Bi3ScO6 (Ia-3) / ML-HSE06 / estimated band gap 3.2 eV
triclinic AsK8O24ReSr2W4 (P1) / ML-HSE06 / estimated band gap 4.4 eV
monoclinic Ca2GeO10Zr3 (Cm) / an ML model of an optimally tuned hybrid with spin-orbit coupling / estimated band gap 6.4 eV
triclinic Li2Mg2O13Si5 (P-1) / ML-DD-r²SCANH / estimated band gap 9.3 eV
orthorhombic Ge2K3Mg2Te8Tl (P222) / ML-HSE06 / estimated band gap 1.4 eV
tetragonal AsO8SbZr2 (I-4) / ML-HSE06 / estimated band gap 3.8 eV
trigonal As2InY (P3m1) / ML-HSE06 / estimated band gap 0.9 eV
rhombohedral CaGdSe2 (R-3m) / ML-HSE06 / estimated band gap 0.0 eV
trigonal CaF6MgZn (P-31c) / ML-HSE06 / estimated band gap 8.1 eV
cubic Cr5MgS8 (F-43m) / ML-HSE06 / estimated band gap 0.0 eV
In3GaHgP4Se (R3m) / ML-G0W0 with spin-orbit coupling / estimated band gap 1.0 eV
triclinic BBiCrPTe6 (P1) / ML-HSE06 / estimated band gap 0.8 eV